Task: estimate the ML-r²SCAN+rVV10 result for Si-As-Ge-Se glass (16 at.% As, 16 at.% Ge and 16 at.% Se, balance Si) (remark: a learned potential made the glass).
Answer: elastic modulus 67 GPa

Task: estimate the ML-r²SCAN+rVV10 result for glassy Hf-Si (34 at.% Si, balance Hf, 2.315 g/cm3) (remark: a learned potential made the glass).
Answer: elastic modulus 147 GPa

Q: What does ML-r²SCAN+rVV10 give for a-Ge-Y-O (cation ratio Ge:Y = 68:32) (remark: a learned potential made the glass)?
A: The elastic modulus is 82 GPa.

Task: estimate the ML-r²SCAN+rVV10 result for tantalum hafnium lanthanum oxide glass (Ta0.63Hf0.3La0.07O2.28) (remark: a learned potential made the glass).
Answer: elastic modulus 103 GPa

Q: What does ML-r²SCAN+rVV10 give for tin gallium indium zinc oxide glass (Sn0.5Ga0.28In0.13Zn0.09O1.705) (remark: a learned potential made the glass)?
A: The elastic modulus is 124 GPa.

Task: estimate the ML-r²SCAN+rVV10 result for SiLaON glass (22.4 at.% Si, 20.7 at.% La, 19.4 at.% O and 37.6 at.% N) (remark: a learned potential made the glass).
Answer: elastic modulus 109 GPa

Task: estimate the ML-r²SCAN+rVV10 result for amorphous Fe46Al34Zr20 oxide (remark: a learned potential made the glass).
Answer: elastic modulus 125 GPa

Q: What does ML-r2SCAN give for amorphous Ta73B20Mo7 (remark: a learned potential made the glass; the modulus is about 15% above a fully relaxed glass's)?
A: The elastic modulus is 191 GPa.

Q: What does ML-r2SCAN give for glassy Fe-Al-P-Co (23 at.% Al, 9 at.% P and 8 at.% Co, balance Fe) (remark: a learned potential made the glass; the modulus is about 15% above a fully relaxed glass's)?
A: The elastic modulus is 144 GPa.

Q: What does ML-r²SCAN+rVV10 give for Te-Nb-P glass (21 at.% Nb and 19 at.% P, balance Te) (remark: a learned potential made the glass)?
A: The elastic modulus is 28 GPa.

Task: estimate the ML-r²SCAN+rVV10 result for amorphous Nb82Si18 oxide (remark: a learned potential made the glass).
Answer: elastic modulus 62 GPa

Q: What does ML-r²SCAN+rVV10 give for yttrium indium titanium oxide glass (Y0.79In0.12Ti0.09O1.545) (remark: a learned potential made the glass)?
A: The elastic modulus is 114 GPa.